Estimates, from a fitted model

Columns: ML-estimated band gap [eV]; ML-estimated highest phonon frequency [wavenumbers]
CePF: 0.95 360
Cs2ZnSn3Te8: 1.16 220
Ag2InGaSTe3: 1.34 320
H6PdBr6O20: 2.32 1700
In4SnO7: 2.90 680
CaIn2Se2O2: 2.38 540
LiZn4(BO3)3: 2.86 1300
Cs3Bi1.38Sb0.62Br9: 2.43 200